Machine-learning estimates, not calculations

surrogate HSE gives B on La's site next to Te on O's site in hexagonal La2O3 in P-3m1 (remark: shallow levels aren't counted) a transition level above valence band (+2/0) of 2.01 eV.
ML-predicted HSE predicts that the C–Fe complex ($\mathrm{C_{O}}$–$\mathrm{Fe_{Zr}}$) in HfZrO$_4$ in Pc, #7 (an ordered alloy) (remark: shallow levels aren't counted) has a transition level above valence band (+1/0) of 3.39 eV.